Q: What does ML-r2SCAN with HSE06's shift give for glassy Ge51S22Te27 (remark: a learned potential made the glass; this method failed a lab check)?
A: The estimated Tauc band gap is 0.5 eV.

Task: estimate the ML-DFT-r2SCAN result for triclinic W3PoTe12O48 (P-1).
Answer: compression modulus 103 GPa

Q: What does ML-DFT-r2SCAN give for a TiNi contact on diamond(100)?
A: The areal energy density of the interface is 2.8 J/m2.

Q: What does ML-DFT-r2SCAN give for rhombohedral Ca2BiSi (R3m)?
A: The E_f is -0.7 eV per atom.

Task: estimate the ML-HSE06 + spin-orbit coupling result for In0.1875Al0.8125P/GaP on AlAs0.5P0.5(001) (remark: this method failed a lab check).
Answer: conduction-band edge of the second layer above that of the first layer 0.2 eV

Q: What does ML-r2SCAN+rVV10 with HSE06 band edges give for the Cu(001)/Bi2O3(−101) interface?
A: The Schottky barrier to the conduction band is 1.4 eV.

Task: estimate the ML-r2SCAN+rVV10 result for tetragonal Cd2HgBe7Te10 (P-4m2) (temperature: 300).
Answer: average lattice thermal conductivity κL at 300 K without isotope scattering (Boltzmann transport equation, r2SCAN) 5 W/(m K)

Q: What does ML-DFT-r2SCAN give for Hf3PdAl3Ge2 (P-62m)?
A: The plasma frequency is 3.1 eV.

Task: estimate the ML-r2SCANh result for KNbO2 (P63/mmc).
Answer: total (electronic + ionic) dielectric constant 11

Q: What does an ML model of a dielectric-dependent hybrid + spin-orbit coupling give for the SrGe0.75Zr0.25O3/SrHf0.5Zr0.5O3 interface, pseudomorphic on Sr0.5Pb0.5TiO3(001) (remark: this method failed a lab check)?
A: The conduction-band edge of the second layer above that of the first layer is 1.1 eV.

Q: What does ML-DFT-r2SCAN give for tetragonal Y2Ni3CuGa4 (P-4m2)?
A: The E_f is -0.6 eV per atom.

Task: estimate the ML-r2SCAN+rVV10 with HSE06 band edges result for Pnma Ru2Si(001) on P-3m1 HfS2(0001) (remark: this method failed a lab check).
Answer: Schottky barrier to the conduction band 0.3 eV

Q: What does ML-DFT-HSE06 give for amorphous Si26Se74 (remark: a learned potential made the glass)?
A: The estimated band gap excluding tail states is 2.8 eV.

Q: What does ML-RPBE give for the (010) surface plane of orthorhombic NiPtO4 (Cmmm)?
A: The energy of chlorine adsorption with the revised Perdew–Burke–Ernzerhof (RPBE) functional is 0.8 eV.

Q: What does ML-r2SCAN+U give for Cu and Ti on each other's sites in CuTi2O2(PO4)2 (P21/c) (charge: 0)?
A: The energy cost of swapping two nearby atoms is 1.8 eV.

Q: What does ML-DFT-HSE06 give for the (103) surface plane of tetragonal K2Sc2Ti3O10 (I4/mmm) (from the bulk band edges)?
A: The VBM depth below vacuum is 6.4 eV.

Task: estimate the ML-r2SCAN on a learned potential's paths result for Sr vacancy diffusion in monoclinic Sr5Rh2 (C2/c) (path: the easiest).
Answer: diffusion barrier 0.5 eV

Q: What does ML-DFT-r2SCAN give for tetragonal SrBeS2 (I-42d) (remark: without LO-TO splitting)?
A: The ω_max(Γ) is 557 cm-1.

Q: What does ML-r2SCAN+rVV10 give for monoclinic K3OsSI2 (P2_1/m)?
A: The average electron effective mass is 4 m_e.

Task: estimate the ML-HSE06 + spin-orbit coupling result for the MgTe0.125S0.875/Ge interface, pseudomorphic on Zn0.875Cd0.125Se(001) (remark: this method failed a lab check).
Answer: valence-band edge of the first layer above that of the second layer -2.1 eV

Task: estimate the ML-r2SCAN+rVV10 result for the cubic PbSe(110)/cubic GaP(100) interface, coincidence cell 2 (remark: this method failed a lab check).
Answer: interfacial work of separation 0.8 J/m2

Task: estimate the ML-r2SCAN+rVV10 result for monoclinic Ca2SiS4 (Pc).
Answer: average electron effective mass 1.3 m_e

Task: estimate the ML-DFT-r2SCAN result for tetragonal Mg2Ni3Zn (P4/mmm).
Answer: shear modulus μ 57 GPa

Q: What does ML-DFT-r2SCAN give for triclinic Ti2Al6Fe11Mo8Rh (P1)?
A: The plasma frequency is 1.8 eV.

Q: What does ML-r2SCAN+rVV10 with HSE06 band edges give for monolayer PtSe2 on Ni(100) (remark: this method failed a lab check)?
A: The Schottky barrier to the conduction band is 1.1 eV.

Q: What does ML-DFT-r2SCAN give for the (100) surface plane of cubic Mg3GaPdRh (F-43m)?
A: The workfunction is 3.7 eV.

Task: estimate the ML model of an optimally tuned hybrid result for ScSF (P21/c).
Answer: estimated band gap 4.1 eV

Q: What does ML-DFT-HSE06 give for triclinic Mg2ScWO6 (P1)?
A: The E_f is -2.7 eV per atom.

Task: estimate the ML-DFT-r2SCAN result for LiMg2ReN4 (Pmn21).
Answer: average electron effective mass 2.3 m_e

Q: What does ML-r2SCAN+rVV10 give for the cubic Ca3BiN(110)/CsCl-type LiTl(100) interface (remark: this method failed a lab check)?
A: The interfacial work of separation is 1.1 J/m2.

Task: estimate the ML-DFT-HSE06 result for interstitial F in Rb3CaGaRhF12 (Pna21) (remark: further charges may be stable).
Answer: donor level (+/0) above Ev 0.5 eV

Q: What does ML-r2SCAN and r2SCAN+rVV10 give for tetragonal CaMnTe2 (P-4m2)?
A: The total (electronic + ionic) dielectric constant is 7.